Estimates for ideal, clean interfaces

With surrogate r²SCAN+rVV10, we obtain for orthorhombic ScGe2 (021) deposited on cubic Rb2O (111) (remark: this method failed a lab check: work of separation) an ideal work of separation (W_sep) of 0.57 J/m2.
Calculations on hexagonal PdTe (10-10) deposited on cubic La2O3 (110) with surrogate r²SCAN+rVV10 (remark: this method failed a lab check: work of separation) yield an ideal work of separation (W_sep) of 0.82 J/m2.
Calculations on hexagonal GaN (10-10) deposited on trigonal CaZn2As2 (10-11) with surrogate r²SCAN+rVV10 yield an ideal work of separation (W_sep) of 1.11 J/m2.
Calculations on hexagonal Mg (0001) deposited on cubic Mo3Ga (110) with surrogate r²SCAN+rVV10 yield an ideal work of separation (W_sep) of 2.72 J/m2.
Calculations on cubic Mo3Ge (100) deposited on MoSi2-type OsAl2 (001) with surrogate r²SCAN+rVV10 (remark: this method failed a lab check: work of separation) yield an ideal work of separation (W_sep) of 3.51 J/m2.
Calculations on C49 ZrSi2 (021) deposited on tetragonal SnO2 (100) with surrogate r²SCAN+rVV10 (remark: this method failed a lab check: work of separation) yield an ideal work of separation (W_sep) of 2.1 J/m2.
Calculations on Fm-3m Au(100) on Pm-3m SrMg(100) with surrogate r²SCAN+rVV10 yield an ideal work of separation (W_sep) of 3.11 J/m2.
Calculations on orthorhombic Na2PtO2 (010) deposited on cubic CaS (100) with surrogate r²SCAN+rVV10 yield an ideal work of separation (W_sep) of 0.74 J/m2.
Calculations on tetragonal Sn (100) deposited on cubic BeSe (110) with surrogate r²SCAN+rVV10 (remark: this method failed a lab check: work of separation) yield an ideal work of separation (W_sep) of 0.34 J/m2.
With surrogate r²SCAN+rVV10, we obtain for tetragonal Mo3B2 (100) deposited on orthorhombic TlF3 (010) (remark: this method failed a lab check: work of separation) an ideal work of separation (W_sep) of 4.71 J/m2.
Calculations on chalcopyrite CuAlTe2 (110) deposited on tetragonal AgInSe2 (110) with surrogate r²SCAN+rVV10 yield an ideal work of separation (W_sep) of 0.99 J/m2.
With surrogate r²SCAN+rVV10, we obtain for fcc Rh (111) deposited on tetragonal Ca4As2O (001) (remark: this method failed a lab check: work of separation) an ideal work of separation (W_sep) of 1.96 J/m2.
Calculations on Pt (001) deposited on C40-type VSi2 (11−21) with surrogate r²SCAN+rVV10 (remark: this method has passed no lab check, and failed one on pairs that react) yield a separation work of 4.82 J/m2.
With surrogate r²SCAN+rVV10, we obtain for fcc Pt (100) deposited on orthorhombic SrN6 (001) (remark: this method failed a lab check: work of separation) an ideal work of separation (W_sep) of 0.95 J/m2.
With surrogate r²SCAN+rVV10, we obtain for cubic Fe3O4 (100) deposited on orthorhombic PdSe2 (001) (remark: this method failed a lab check: work of separation) an ideal work of separation (W_sep) of 0.97 J/m2.
Calculations on orthorhombic BaH2 (011) deposited on tetragonal PdS (110) with surrogate r²SCAN+rVV10 yield an ideal work of separation (W_sep) of 1.7 J/m2.